Values estimated by a neural network for materials that may not exist (not calculations).

We ran ML-r2SCAN+rVV10 with HSE06 band edges on monolayer ZrS2 on Ag(100) (remark: this method failed a lab check) and found that its electron barrier is 0.3 eV.

We ran ML-r²SCAN on ZrTiCSb (space group P-6m2, No. 187) and found that its resistivity at 300 K is 28 μΩ cm.

We ran ML-r²SCAN on Zr2GaP3 (zirconium gallium phosphide) (space group P-4m2, No. 115) and found that its resistivity at 300 K is 27 μΩ cm.

We ran ML-r2SCAN+rVV10 on CsNaPdSb2 (cesium sodium palladium antimonide) (space group Cmcm, No. 63) (at 300 K) and found that its isotopically pure lattice thermal conductivity is 0.7 W/(m K).

When the Mo-Ni-Zn compound MoNi2Zn (space group Cmmm, No. 65) is calculated with ML-r²SCAN, the plasma frequency is 5.9 eV.

When Ca5TeS4 (space group R-3m) is calculated with ML-r2SCAN and r2SCAN+rVV10, the static permittivity is 11.

When Ba4SrSnBi4O17 (space group Cmc2_1, No. 36) is calculated with ML-r²SCAN, the static permittivity is 19.

When Mg2Ge8Pd2PtAu19 (space group P1, No. 1) is calculated with ML-r²SCAN, the resistivity at 300 K is 44 μΩ cm.

We ran ML-r²SCAN on the (31-1) face of Ca2HfO4 (calcium hafnium oxide) (space group C2/m, No. 12) and found that its ionization potential is 5.1 eV.

We ran ML-r²SCAN on Cs4Zn3Cu3F16 (cesium zinc copper fluoride) (space group Cmmm, No. 65) and found that its hole mass is 5 m_e.

We ran ML-r²SCAN on Y6AlSi2 (yttrium aluminum silicide) (space group I4_1md, No. 109) and found that its energy of formation is -0.5 eV per atom.

We ran ML-r²SCAN on the (010) face of Ga-Ni-Pd-Au compound Ga8NiPd6Au (space group Fmm2, No. 42) and found that its adsorption energy of H by r2SCAN is -0.1 eV.

When the (201) face of Li2Y3Ga3N11 (lithium yttrium gallium nitride) (space group P4/mbm, No. 127) is calculated with ML-r²SCAN, the surface energy is 0.9 J/m².

We ran ML-HSE06+D3 on TeCeO3 (space group R-3c, No. 167) and found that its predicted band gap is 0.2 eV.

We ran ML-HSE06 on HgBeGe2As4 (space group I-42m, No. 121) and found that its predicted band gap is 0.0 eV.

When amorphous As30Si9Se34S27 is calculated with ML-r2SCAN+D3 (remark: a learned potential made the glass), the formation energy is -0.2 eV/atom.

When P_{S} in beta-CuSCN (space group P6_3mc, No. 186) is calculated with an ML model of the study of a defect (r2SCAN, against HSE06's band edges) (remark: further charges may be stable), the defect's formation energy in mid-gap, under the growth that favours it is 1.1 eV.

We ran ML-r²SCAN on Zr2Ru2Si3 (space group Cmcm) and found that its plasma frequency is 2.5 eV.

We ran ML-DD-RSH-CAM with spin-orbit coupling on Ca9Mo3SeO20 (space group R3, No. 146) and found that its predicted band gap is 4.8 eV.

We ran ML-HSE06 on NaBaUN3 (sodium barium uranium nitride) (space group P-1, No. 2) and found that its predicted band gap is 2.3 eV.

When the Na-Zn-Ga compound NaZn4Ga (space group P-6m2, No. 187) is calculated with ML-r2SCAN+rVV10, the shear modulus is 30 GPa.

When GaSb3O6 (space group Cmc2_1, No. 36) is calculated with ML-HSE06, the predicted band gap is 3.9 eV.

We ran ML-r2SCAN+D3 on amorphous Sb33Ga15Ge11Te30Se11 (remark: a learned potential made the glass) and found that its predicted gap without tail states is 1.1 eV.

We ran ML-r²SCAN on Lu3In on amorphous SiO2 (remark: a learned potential made the glass; this method failed a lab check) and found that its effective work function is 3.5 eV.